Estimates for ideal, clean interfaces

| compound | functional | remark | work of separation [J/m²] |
|---|---|---|---|
| cubic TiRu (110)/hexagonal close-packed Os (10-11) stack | ML-estimated r2SCAN+rVV10 | - | 5.74 |
| Fddd TiSi2(010) on Fm-3m RbH(100) | ML-estimated r2SCAN+rVV10 | this method failed a lab check: work of separation | 0.93 |
| Fm-3m HfC(100) on Pm-3m ScAl3(110) | ML-estimated r2SCAN+rVV10 | - | 1.94 |
| cubic ScPt3 (111)/rhombohedral Fe2O3 (01-12) stack | ML-estimated r2SCAN+rVV10 | this method failed a lab check: work of separation | 2.19 |
| Cd (0001) bonded to HfSiO4 (100) | ML-estimated r2SCAN+rVV10 | this method failed a lab check: a work of adhesion's change between two substrates | 0.49 |
| γ-Ni (111)/cubic CaS (100) stack | ML-estimated r2SCAN+rVV10 | this method failed a lab check: work of separation | 1.19 |
| orthorhombic Y3Ge4 (001)/3C-Ag (111) stack | ML-estimated r2SCAN+rVV10 | - | 1.7 |
| R-3m KSmS2(10-14) on F-43m InP(100) | ML-estimated r2SCAN+rVV10 | - | 0.74 |
| Pm-3m TiRu(100) on Pnnm RuAs2(001) | ML-estimated r2SCAN+rVV10 | this method failed a lab check: work of separation | 3.75 |
| hexagonal Ta2GaC (0001)/rhombohedral RbSmO2 (10-11) stack | ML-estimated r2SCAN+rVV10 | this method failed a lab check: work of separation | 0.69 |
| hexagonal MoC (11-20)/body-centered cubic W (110) stack | ML-estimated r2SCAN+rVV10 | - | 5.38 |
| P63/mmc Sc2O2S(0001) on Cccm SrGa2Te4(010) | ML-estimated r2SCAN+rVV10 | - | 0.32 |
| monoclinic Pt3Si (11-1)/L12 NbRh3 (110) stack | ML-estimated r2SCAN+rVV10 | - | 4.41 |
| tetragonal InGaP2 (112) [zincblende (110)]/cubic BP (110) stack | ML-estimated r2SCAN+rVV10 | - | 1.71 |
| cubic TmAu (111)/orthorhombic ThSe2 (101) stack | ML-estimated r2SCAN+rVV10 | this method failed a lab check: work of separation | 1.68 |
| P42/mnm MoO2(101) on P-6m2 MoC(11-20) | ML-estimated r2SCAN+rVV10 | - | 3.65 |
| tetragonal AgTaF6 (001)/rhombohedral MgCN2 (01-12) stack | ML-estimated r2SCAN+rVV10 | - | 0.66 |
| P63/mmc MoSe2(0001) on R-3m KYS2(10-14) | ML-estimated r2SCAN+rVV10 | - | 0.32 |
| orthorhombic PrScO3 (100)/cubic HfPdSn (110) stack | ML-estimated r2SCAN+rVV10 | - | 1.87 |
| ζ-Fe2N-type V2C (010)/trigonal Mg4Ta2O9 (0001) stack | ML-estimated r2SCAN+rVV10 | this method failed a lab check: work of separation | 1.49 |
| hexagonal ScB2 (11-20)/tetragonal Ta3B2 (110) stack | ML-estimated r2SCAN+rVV10 | - | 4.71 |
| delafossite PtCoO2 (0001)/rhombohedral B (10-11) stack | ML-estimated r2SCAN+rVV10 | this method failed a lab check: work of separation | 5.58 |
| orthorhombic BaCO3 (001)/tetragonal SrWO4 (101) stack | ML-estimated r2SCAN+rVV10 | - | 0.93 |
| tetragonal Ba2Nb5O9 (001)/orthorhombic ZrPtGe (101) stack | ML-estimated r2SCAN+rVV10 | - | 1.49 |
| tetragonal Ba2CaWO6 (101)/trigonal CaI2 (0001) stack | ML-estimated r2SCAN+rVV10 | - | 0.3 |
| RuAl (110) bonded to Sc2Si2O7 (110) | ML-estimated r2SCAN+rVV10 | this method failed a lab check: a work of adhesion's change between two substrates | 1.1 |
| MgCu2-type ScNi2 (111)/trigonal CaCd2P2 (0001) stack | ML-estimated r2SCAN+rVV10 | this method failed a lab check: work of separation | 2.26 |
| Cu3Au-type HfIr3 (111)/corundum-type Cr2O3 (0001) stack | ML-estimated r2SCAN+rVV10 | this method failed a lab check: work of separation | 2.82 |
| cubic NiAl (110)/cubic perovskite KMgH3 (110) stack | ML-estimated r2SCAN+rVV10 | this method failed a lab check: work of separation | 1.31 |
| defect chalcopyrite ZnAl2Te4 (100)/cubic GaP (100) stack | ML-estimated r2SCAN+rVV10 | - | 1.68 |
| monoclinic ZrTe3 (001)/hexagonal LaGa2 (10-12) stack | ML-estimated r2SCAN+rVV10 | - | 1.29 |
| rhombohedral AlF3 (10-11)/trigonal GaPO4 (0001) stack | ML-estimated r2SCAN+rVV10 | - | 1.79 |